Predictions of a model fitted to DFT (not first-principles results)

When LaSc3O12 (Immm, orthorhombic) is calculated with ML-r2SCAN+rVV10, the Poisson ratio is 0.316. When the (101) surface of Ca2NiMoO6 (I4/m) is calculated with ML-r2SCAN+U, the tensile surface stress averaged over directions is -1.57 N/m. When a trimagnesium diarsenide(10-1) slab (Cm, monoclinic) (from the bulk band edges) is calculated with ML-HSE06 hybrid DFT, the electron affinity is 3.04 eV. We ran ML-r2SCAN meta-GGA on Zr12Sc11Si6O6 (P63/mmc, hexagonal) and found that its elastic constant (C13) is 68 GPa. When C35H4 (P-1, triclinic) is calculated with ML-r2SCAN meta-GGA, the bulk over shear modulus is 1.244. We ran ML-HSE06 hybrid DFT on Na2LiTlF6 (P21/c) and found that its predicted band gap with spin-orbit coupling is 5.58 eV. We ran ML-HSE06+SOC on CdxZn1−xO (x = 0.125)/GaN, pseudomorphic on GaN(10−10) and found that its predicted first layer's gap is 2.14 eV. We ran ML-r2SCAN+SOC on CaZnMo2N4 (P-3m1, trigonal) and found that its valence spin splitting is 0.00 meV.